Calculated results with some random noise added

{"formula": "SiC", "case": "diffusing H interstitials in the +1 charge state, 3C", "xc": "approximate r2SCAN", "migration barrier (in all three dimensions) [eV]": 0.56}
{"formula": "HfZrO4", "sg": "Pc", "case": "W substituting for Hf, an ordered alloy", "xc": "approximate HSE06", "remark": "some electrons of W_Hf(-3) may be the host's own; some electrons of W_Hf(-4) may be the host's own", "-3/-4 charge-state transition energy above the VBM [eV]": 5.97}
{"formula": "monoclinic HfO2", "case": "strontium atom occupying a hafnium site beside carbon replacing an oxygen atom", "xc": "approximate HSE06", "complex binding energy for total charge -4 [eV]": -1.89}
{"formula": "α-CaF2", "case": "Na_Ca-O_F complex", "xc": "approximate HSE06", "remark": "the host may rearrange around Na_Ca–O_F(0); the host may rearrange around O_F(+1)", "binding energy for Na_Ca(-1) + O_F(+1) → Na_Ca–O_F(0) [eV]": 0.78}
{"formula": "wurtzite AlN", "case": "Ti on Al's site next to interstitial H", "xc": "approximate HSE06", "defect-pair binding energy for Ti_Al(+1) + H_i(-1) → Ti_Al–H_i(0) [eV]": 1.34}
{"formula": "diamond cubic Si", "case": "In-on-Si substitution next to the Fe_i defect", "xc": "approximate HSE06", "ε(+1/0) − E_V [eV]": -0.21}
{"formula": "monoclinic ZrO2", "case": "Sr occupying one Zr site paired with one Ga atom in place of a host Zr atom at nearest-neighbour distance", "xc": "approximate HSE06", "remark": "the host may rearrange around Ga_Zr–Sr_Zr(-1); the host may rearrange around Sr_Zr(0)", "defect-pair binding energy for Ga_Zr(-1) + Sr_Zr(0) → Ga_Zr–Sr_Zr(-1) [eV]": 1.52}
{"formula": "bulk 2H-MoS2", "case": "Ti on Mo's site next to a vacancy of Mo", "xc": "approximate HSE06", "transition level for 0/-1 relative to the VBM [eV]": 0.09}